Machine-learning estimates, not calculations

baddeleyite-type HfO2, O interstitial beside a Cu_i interstitial | ML-predicted HSE06 | binding energy of the -1 complex: 0.92 eV
θ-Al2O3 [C2/m], germanium replacing an aluminum atom beside a Be_Al substitution | ML-estimated HSE06 | binding energy with the Fermi level at mid-gap: 0.61 eV
SiC, Y_Si–V_Si pair, q = -1, 3C | ML-estimated HSE06 | diffusion barrier: 5.1 eV